Estimates from a network trained on simulations for possibly hypothetical materials (not simulated directly)

monoclinic AgBV2O7 (P2_1/c); ML-DFT-HSE06; predicted smallest direct gap 3.1 eV
monoclinic Ga2Se5 (C2); ML-vdW-DF3-opt2; predicted smallest direct gap 1.4 eV
monoclinic Sr2FeGaS5 (P2_1/m); ML-r2SCAN+U; predicted smallest direct gap 1.4 eV
monoclinic CaTeO3 (P2_1/c); ML-GW (G0W0 from r2SCAN); predicted smallest direct gap 6.0 eV
cubic Fr2LiLuI6 (Fm-3m); ML-r2SCAN+rVV10; predicted smallest direct gap 3.7 eV
SrHfTi2O7 (P21/c); ML-DFT-r2SCAN; predicted smallest direct gap 3.4 eV
tetragonal Ga2PoSe2 (I4_1md); ML-DFT-HSE06; predicted smallest direct gap 2.3 eV
triclinic C8H12BClN4Se2Zn (P-1); ML-DFT-HSE06; predicted smallest direct gap 4.2 eV